Estimates, from a fitted model

Each compound, then its ML-estimated E_g [electron-volts]
BaHo₃NiBO₈, 3.3
Tl2Hg3Te3.75P0.25, 0.9
Ag0.5SnPb1.75Se0.8S3.2, 1.3
Sc₂CrCoO₆ (P2₁/c), 1.7
Zn₀.₀₁Cd₀.₉₉Cl₂, 6.0
ScCuCa₀.₀₀₉₅Y₀.₀₀₀₅O₂, 3.9
Cu₀.₈₈Ga₀.₇₉₀₅In₀.₀₂₄₄Ge₀.₁₇S₂, 2.1
Na2Si2Hg3Te8, 1.3
K₁₉Hg₇H₁₉C₄Se₁₉N₄, 2.1
In₂TeO₆, 3.3
Sr₀.₈Ca₀.₂B₆, 1.3
Si₀.₃Ge₀.₇O₂ (P3₂21), 6.3
Sm0.96Tb0.04PO4 (P21/c), 7.6
EuSe₀.₉₆S₀.₀₄, 2.1
NbSbS₄, 1.3
Sn0.69Al0.31O2, 4.3
Sr₂.₉₉Eu₀.₀₁Al₂O₆ (Pa3̄), 6.0
EuNbS₄ (C2/c), 1.6
CaK₂GeSe₄, 2.7
Sb₀.₂Bi₃.₈PdSe₄O₁₂, 2.1
Ca3Al2Br1.8I0.2O5, 5.7
Li9Al3Zn2AsN9, 3.4
Sm2MnNi0.73Zn0.27O6 (P21/c), 1.7
Cs₄BiP₃S₇, 2.1
Zn₂Si₀.₉Ge₀.₁O₄ (Pnma), 5.4
EuFeNi₆As₄O₁₉, 2.6
KCu₅Se₃ (P4̄2₁c), 1.1
Cs₃CrC₆N₆, 3.7
CuBiSeCl₂, 1.2
GdAgPbSe₃, 1.3
Fe₀.₃Cu₀.₇CdO₂, 1.6
Zn₀.₃Hg₀.₇AlCrS₄ (Imma), 1.7